# Output of a DFT surrogate for known or invented materials (not simulated directly)

Ba3Ca3As4P2 (space group P-62m) / ML-HSE06 / estimated E_gap: 0.7 eV